A fitted model's guesses for real and hypothetical materials (not simulated directly).

Crystal; Symmetry; Functional; Drude plasma energy ħΩ_p [eV]
hexagonal K3BeTe4; P63/m, no. 176; ML-r2SCAN+rVV10; 2.57
tetragonal Nb3CrMn2; P4/mmm, no. 123; ML-r²SCAN; 5.04
Sr6RhPd2; P-42m; ML-r²SCAN; 2.22
LaRhPd4; Cmmm; ML-r²SCAN; 4.34
monoclinic Ca2Sn2Sb2Pd3Rh; Pm, no. 6; ML-r²SCAN; 4.36
Ba3La2Bi3; P63/mcm; ML-r2SCAN+rVV10; 1.57
monoclinic AuAs2; C2/c, no. 15; ML-r²SCAN; 4.59
trigonal YMgPt2Ga2; P-3m1, no. 164; ML-r²SCAN; 5.92